Approximate values: calculated results with some random noise added.

Density functional theory with approximate HSE06 hybrid DFT puts the band offset CBM(AlN) − CBM(GaN) for the interface of AlN grown on (0001) GaN at about 1.3 eV.
As for Sn on Ge's site next to Sn on Ge's site in zinc-blende SiGe (F-43m, an ordered alloy) (remark: Sn_Ge–Sn_Ge(0) can rearrange into a lower defect; Sn_Ge(0) can rearrange into a lower defect), the pair binding energy (neutral defects, positive means attraction) with approximate HSE06 hybrid DFT comes out at about 0.48 eV.
Checked the approximate HSE06 hybrid DFT site energy w.r.t. the main interface site (substituting for Ga, 4th In₀.₅Ga₀.₅As atomic layer) for B substituting for Al, Ga or In at the In₀.₅Al₀.₅As/In₀.₅Ga₀.₅As(001) interface (1.44·10¹⁴ at./cm²) and got -0.04 eV.
Applied to a native oxygen interstitial in HfO₄Zr (Pc, ordered alloy phase), approximate HSE06 hybrid DFT gives the metastable E_CBM - E(-2/-1) as 3.62 eV.
For the band offset CBM(Al₀.₃₇₅Ga₀.₆₂₅As₀.₉₃₇₅P₀.₀₆₂₅) − CBM(AlAs) for an AlAs/Al₀.₃₇₅Ga₀.₆₂₅As₀.₉₃₇₅P₀.₀₆₂₅ heterostructure, (001) orientation, at the in-plane lattice constant of GaAs, the approximate HSE06 + spin-orbit coupling value is about 0.4 eV.
System: S migration by the interstitial mechanism in CdTe (F-43m, zinc-blende, charge 0) (remark: The final single points moved r2SCAN's barrier by +0.14 eV, so it depends on the k-points, or on which electronic state a run finds); functional: approximate HSE06 hybrid DFT; 3D migration barrier: 0.4 eV.
Estimated interfacial segregation energy relative to bulk In₀.₂₅Ga₀.₇₅N for substitutional Sn on the Ga or In site at the In₀.₂₅Ga₀.₇₅N/GaN(0001) heterointerface (2.85·10¹⁴ at./cm²) (approximate r2SCAN meta-GGA): about -0.04 eV.
